Surrogate-model predictions

formula  functional  remark  result
tetragonal MnIr(112)/cubic Si(110) interface  estimated r²SCAN+rVV10  this method failed a lab check: work of separation  work of interfacial separation 3.9 J/m^2
Pd(111) on YF3(010) (β-YF3 structure)  estimated r²SCAN+rVV10  this method failed a lab check: a work of adhesion's change between two substrates  work of separation (WoS) 0.5 J/m^2
rhombohedral PtTe(0001)/MgCu2-type YPt2(111) interface  estimated r²SCAN+rVV10  -  work of interfacial separation 1.9 J/m^2
Fm-3m Rh(110) on I41/amd TiO2(101)  estimated r²SCAN+rVV10  this method failed a lab check: work of separation  work of interfacial separation 1.4 J/m^2
Pm-3m ScPt(110) on P6/mmm YB2(11-20)  estimated r²SCAN+rVV10  -  work of interfacial separation 2.6 J/m^2
D03-ordered Fe3Al(100)/InSe(0001) (P-6m2) interface  estimated r²SCAN+rVV10  this method failed a lab check: work of separation  work of interfacial separation 1.7 J/m^2
rhombohedral Ti5Al2C3(0001)/tetragonal ZnGeAs2(110) interface  estimated r²SCAN+rVV10  this method failed a lab check: work of separation  work of interfacial separation 3.1 J/m^2
tetragonal Nb5Ge3(110)/Chevrel-phase Mo3Te4(10-11) interface  estimated r²SCAN+rVV10  -  work of interfacial separation 1.9 J/m^2